Compound; Functional; Unrelaxed work of adhesion [J m-2]
1L BiOCl/NbS2 interface; ML-r2SCAN+rVV10; 0.22
1L ZrNCl/CoSi2(111) interface; ML-r2SCAN+rVV10; 0.27
1L GaTe/TaSe2 interface; ML-r2SCAN+rVV10; 0.26
monolayer TiS3 on Ni(100); ML-r2SCAN+rVV10; 3.44
1L PdS2/Tl(10-10) interface; ML-r2SCAN+rVV10; 0.47
1L MoSe2/NbS2 interface; ML-r2SCAN+rVV10; 0.36
1L MoS2/In(101) interface; ML-r2SCAN+rVV10; 0.46
1L arsenene/PtTe interface; ML-r2SCAN+rVV10; 0.32
monolayer BiOCl on Cd(0001); ML-r2SCAN+rVV10; 0.31
1L phosphorene/Nb(110) interface; ML-r2SCAN+rVV10; 5.18
1L PtS2/IrO2(110) interface; ML-r2SCAN+rVV10; 0.52
monolayer α-In2Se3 (tetrahedral In down) on Ag(110); ML-r2SCAN+rVV10; 0.60